Machine-learning estimates for known or invented materials (not first-principles results):

Q: What does ML-r2SCAN with hybrid band edges give for Hf0.7Tb0.3O1.85/InAs (remark: a learned potential made the glass; this method failed a lab check; 4f levels left out)?
A: The conduction band offset (Hf0.7Tb0.3O1.85 relative to InAs) is 3.40 eV.

Q: What does an ML model of a learned potential give for amorphous Ge40Ga7Se49S4?
A: The mass per unit volume is 4.59 g/cc.

Task: estimate the ML-DFT-r2SCAN result for YbLiSb (space group Pnma).
Answer: formation enthalpy -1.05 eV/atom

Task: estimate the ML-DFT-r2SCAN result for In7Y (space group P4/mmm).
Answer: shear modulus 11.5 GPa

Task: estimate the ML model of a learned potential result for glassy GaSiSbS (atomic ratio Ga:Si:Sb:S = 11:31:22:36).
Answer: mass per unit volume 3.50 g/cc

Task: estimate the ML-DFT-r2SCAN result for Au4Pd2Ni3 (space group C2/m).
Answer: Drude plasma frequency 4.59 eV

Task: estimate the ML-r2SCAN+rVV10 result for glassy Hf–Y–Si–O–N (31.2 at.% Hf, 5.7 at.% Y, 1.1 at.% Si, 39 at.% O and 22.9 at.% N) (remark: a learned potential made the glass).
Answer: modulus of elasticity in tension 152 GPa

Task: estimate the ML-r2SCAN+rVV10 result for Fd-3m Bi2Ir2O7(100) on F-43m ZnS(110) (remark: this method failed a lab check).
Answer: W_sep 0.88 J/m^2